Estimates, from a fitted model

Columns: ML-estimated band gap [electron-volts]; ML-estimated formation enthalpy [eV/atom]
SrY4Ti4O15: 3.67, -3.6
monoclinic CuHSe4 (space group P21/m, monoclinic): 1.28, -0.06
InH7S2N3: 3.48, -0.21
K4Pd0.5Ni0.5P2S8: 1.73, -1.0
monoclinic Dy4Ti(SO)4 (space group C2/m, monoclinic): 0.92, -3.0
SrAl2S4: 4.96, -1.7
LuGaSe3: 2.09, -1.4
WS1.32Se0.68: 1.91, -0.8
B2GaZnO6: 5.89, -2.4
Na0.2Zn0.8Si0.4Ga1.6N3: 3.27, -0.72
Pb0.95Sr0.05Se: 0.30, -0.56
Ba2CaSe0.6S0.4O6: 4.17, -2.7
EuVS2O8: 2.50, -2.2
Tl4Ag9(SbS3)4: 1.80, -0.25
Hf0.98Fe0.02Se2: 1.20, -1.5
Cu1.35Ag0.5Zn0.66Cd0.44HfS4.1: 2.20, -1.0
Sr2Ni0.97Mg0.03WO6: 3.19, -2.6
KPSr0.1Pb0.9S4: 2.60, -0.80
Rb0.6K0.4LiZnS2: 3.68, -1.3
Li5CuO6: 1.64, -1.5
Zn0.89Ga0.11O: 3.35, -1.8
CdCsS3Tb: 3.16, -1.7
Cu2Sn0.67Si0.33S3: 1.36, -0.47
IrSO: 1.11, -0.67